Neural-network predictions for possibly hypothetical materials (not calculations).

With ML-r²SCAN with hybrid band edges, we obtain for amorphous Sc0.7Al0.3O1.5 on GaN (remark: a learned potential made the glass; this method failed a lab check) a conduction band offset Ec(Sc0.7Al0.3O1.5) − Ec(GaN) of 2.00 eV.

Calculations on amorphous Ge0.6Ta0.4O2.2 on GaN with ML-r²SCAN with hybrid band edges (remark: a learned potential made the glass; this method failed a lab check) yield a conduction band offset Ec(Ge0.6Ta0.4O2.2) − Ec(GaN) of 1.47 eV.

With ML-r²SCAN with hybrid band edges, we obtain for amorphous Tm0.8Zr0.2O1.6/4H-SiC (remark: a learned potential made the glass; this method failed a lab check; 4f levels left out) a conduction band offset Ec(Tm0.8Zr0.2O1.6) − Ec(4H-SiC) of 0.20 eV.

With ML-r²SCAN with hybrid band edges, we obtain for amorphous Hf0.7Sn0.3O2/Si (remark: a learned potential made the glass; this method failed a lab check) a conduction band offset Ec(Hf0.7Sn0.3O2) − Ec(Si) of 0.58 eV.

Calculations on amorphous Dy2O3 on Ge with ML-r²SCAN with hybrid band edges (remark: a learned potential made the glass; this method failed a lab check; 4f levels left out) yield a conduction band offset Ec(Dy2O3) − Ec(Ge) of 2.37 eV.

With ML-r²SCAN with hybrid band edges, we obtain for amorphous Sc0.8Ba0.2O1.4/4H-SiC (remark: a learned potential made the glass; this method failed a lab check) a conduction band offset Ec(Sc0.8Ba0.2O1.4) − Ec(4H-SiC) of 0.51 eV.

With ML-r²SCAN with hybrid band edges, we obtain for amorphous Tm0.7Si0.3O1.65/GaAs (remark: a learned potential made the glass; this method failed a lab check; 4f levels left out) a conduction band offset Ec(Tm0.7Si0.3O1.65) − Ec(GaAs) of 2.45 eV.

Calculations on amorphous Ga0.6Ge0.4O1.46P0.16/GaN with ML-r²SCAN with hybrid band edges (remark: a learned potential made the glass; this method failed a lab check) yield a conduction band offset Ec(Ga0.6Ge0.4O1.46P0.16) − Ec(GaN) of 1.02 eV.

With ML-r²SCAN with hybrid band edges, we obtain for amorphous Si0.8P0.2O2.1/GaSb (remark: a learned potential made the glass; this method failed a lab check) a conduction band offset Ec(Si0.8P0.2O2.1) − Ec(GaSb) of 3.81 eV.

Calculations on amorphous ErTaO4/Si with ML-r²SCAN with hybrid band edges (remark: a learned potential made the glass; this method failed a lab check; 4f levels left out) yield a conduction band offset Ec(ErTaO4) − Ec(Si) of 1.14 eV.

With ML-r²SCAN with hybrid band edges, we obtain for amorphous PrLuO3/GaN (remark: a learned potential made the glass; this method failed a lab check; 4f levels left out) a conduction band offset Ec(PrLuO3) − Ec(GaN) of 1.44 eV.

With ML-r²SCAN with hybrid band edges, we obtain for amorphous Ti0.6Ni0.4O1.6/monolayer MoS2 (remark: a learned potential made the glass; this method failed a lab check) a conduction band offset Ec(Ti0.6Ni0.4O1.6) − Ec(MoS2) of 0.87 eV.

With ML-r²SCAN with hybrid band edges, we obtain for amorphous Y0.7Ti0.3O1.65 on GaAs (remark: a learned potential made the glass; this method failed a lab check) a conduction band offset Ec(Y0.7Ti0.3O1.65) − Ec(GaAs) of 1.61 eV.

With ML-r²SCAN with hybrid band edges, we obtain for amorphous Al0.9Zr0.1O0.94N0.4 on GaN (remark: a learned potential made the glass; this method failed a lab check) a conduction band offset Ec(Al0.9Zr0.1O0.94N0.4) − Ec(GaN) of 1.90 eV.

Calculations on amorphous Hf0.8Nd0.2O1.9/GaN with ML-r²SCAN with hybrid band edges (remark: a learned potential made the glass; this method failed a lab check; 4f levels left out) yield a conduction band offset Ec(Hf0.8Nd0.2O1.9) − Ec(GaN) of 1.83 eV.

With ML-r²SCAN with hybrid band edges, we obtain for amorphous Al0.6Ta0.4O1.38N0.35/InGaAs2 (remark: a learned potential made the glass; this method failed a lab check) a conduction band offset Ec(Al0.6Ta0.4O1.38N0.35) − Ec(InGaAs2) of 2.18 eV.

With ML-r²SCAN with hybrid band edges, we obtain for amorphous Tb2O3/Ge (remark: a learned potential made the glass; this method failed a lab check; 4f levels left out) a conduction band offset Ec(Tb2O3) − Ec(Ge) of 2.35 eV.

With ML-r²SCAN with hybrid band edges, we obtain for amorphous Ga0.8Ba0.2O1.4/GaN (remark: a learned potential made the glass; this method failed a lab check) a conduction band offset Ec(Ga0.8Ba0.2O1.4) − Ec(GaN) of 0.78 eV.

Calculations on amorphous Mg0.8Dy0.2O1.1 on 4H-SiC with ML-r²SCAN with hybrid band edges (remark: a learned potential made the glass; this method failed a lab check; 4f levels left out) yield a conduction band offset Ec(Mg0.8Dy0.2O1.1) − Ec(4H-SiC) of -0.14 eV.

With ML-r²SCAN with hybrid band edges, we obtain for amorphous La0.9Nd0.1O0.91N0.39/Si (remark: a learned potential made the glass; this method failed a lab check; 4f levels left out) a conduction band offset Ec(La0.9Nd0.1O0.91N0.39) − Ec(Si) of 0.71 eV.

With ML-r²SCAN with hybrid band edges, we obtain for amorphous Al0.8Si0.2O1.37N0.15/monolayer WS2 (remark: a learned potential made the glass; this method failed a lab check) a conduction band offset Ec(Al0.8Si0.2O1.37N0.15) − Ec(WS2) of 1.82 eV.

With ML-r²SCAN with hybrid band edges, we obtain for amorphous Hf0.7Ge0.3O1.45N0.36/GaN (remark: a learned potential made the glass; this method failed a lab check) a conduction band offset Ec(Hf0.7Ge0.3O1.45N0.36) − Ec(GaN) of 1.39 eV.

With ML-r²SCAN with hybrid band edges, we obtain for amorphous Lu0.9Ta0.1O1.37N0.15 on monolayer WSe2 (remark: a learned potential made the glass; this method failed a lab check) a conduction band offset Ec(Lu0.9Ta0.1O1.37N0.15) − Ec(WSe2) of 2.42 eV.

Calculations on amorphous Ti0.7Zr0.3O1.71N0.19/AlGaAs2 with ML-r²SCAN with hybrid band edges (remark: a learned potential made the glass; this method failed a lab check) yield a conduction band offset Ec(Ti0.7Zr0.3O1.71N0.19) − Ec(AlGaAs2) of -0.10 eV.

Calculations on amorphous Si0.9Al0.1O1.95/InGaP2 with ML-r²SCAN with hybrid band edges (remark: a learned potential made the glass; this method failed a lab check) yield a conduction band offset Ec(Si0.9Al0.1O1.95) − Ec(InGaP2) of 3.87 eV.

Calculations on amorphous Ga0.6Pr0.4O1.5/AlGaAs2 with ML-r²SCAN with hybrid band edges (remark: a learned potential made the glass; this method failed a lab check; 4f levels left out) yield a conduction band offset Ec(Ga0.6Pr0.4O1.5) − Ec(AlGaAs2) of 0.31 eV.

With ML-r²SCAN with hybrid band edges, we obtain for amorphous Nd0.6Zr0.4O1.7/GaN (remark: a learned potential made the glass; this method failed a lab check; 4f levels left out) a conduction band offset Ec(Nd0.6Zr0.4O1.7) − Ec(GaN) of 1.56 eV.

Calculations on amorphous Be0.6Ca0.4O1 on GaN with ML-r²SCAN with hybrid band edges (remark: a learned potential made the glass; this method failed a lab check) yield a conduction band offset Ec(Be0.6Ca0.4O1) − Ec(GaN) of 1.92 eV.

Calculations on amorphous B0.7Sr0.3O1.35/SiGe3 with ML-r²SCAN with hybrid band edges (remark: a learned potential made the glass; this method failed a lab check) yield a conduction band offset Ec(B0.7Sr0.3O1.35) − Ec(SiGe3) of 3.14 eV.

With ML-r²SCAN with hybrid band edges, we obtain for amorphous DyLaO3/monolayer WS2 (remark: a learned potential made the glass; this method failed a lab check; 4f levels left out) a conduction band offset Ec(DyLaO3) − Ec(WS2) of 3.27 eV.

With ML-r²SCAN with hybrid band edges, we obtain for amorphous BO0.6N0.6/AlGaAs2 (remark: a learned potential made the glass; this method failed a lab check) a conduction band offset Ec(B1O0.6N0.6) − Ec(AlGaAs2) of 2.77 eV.

Calculations on amorphous Si2Y2O7 on monolayer WS2 with ML-r²SCAN with hybrid band edges (remark: a learned potential made the glass; this method failed a lab check) yield a conduction band offset Ec(Si2Y2O7) − Ec(WS2) of 2.57 eV.